Surrogate-model predictions

formula  theory  remark  work of separation [J/m²]
Pm-3m Fe4N(100) on Fm-3m NiSi2(111)  ML-predicted r2SCAN+rVV10  -  3.7
film of PtSn2 (111) on NaCl (110)  ML-predicted r2SCAN+rVV10  this method failed a lab check: work of separation  0.3
film of SrGeTeO6 (11-22) on GaSb (111)B  ML-predicted r2SCAN+rVV10  -  1.3
film of PtGe (001) on LaSeF (0001)  ML-predicted r2SCAN+rVV10  this method failed a lab check: work of separation  0.7
film of Lu (0001) on DyH2 (111)  ML-predicted r2SCAN+rVV10  -  2
film of Ti (0001) on Ti6Ge5 (010)  ML-predicted r2SCAN+rVV10  -  4.3
film of MoN (10-10) on NbAu2 (11-20)  ML-predicted r2SCAN+rVV10  -  3.4
film of BiI3 (01-12) on Bi2Al4O9 (001)  ML-predicted r2SCAN+rVV10  -  0.6